According to ML-r2SCAN+rVV10, SrLi2Te2 (P-3m1) has a hole mass (in the ab plane) of 0.83 m_e.

According to ML-r2SCAN with spin–orbit coupling, BaSc2Se4 (Cmcm) has a valence spin splitting of 0.00 meV.

At the ML-r²SCAN level, SrGe<sub>2</sub>O<sub>5</sub> (Pbam) shows an elastic constant (C66) of 80.2 GPa.

According to ML-HSE06, FrCu<sub>2</sub>S<sub>2</sub>(001) surface (Pnma) (from the bulk band edges) has an electron affinity of 1.46 eV.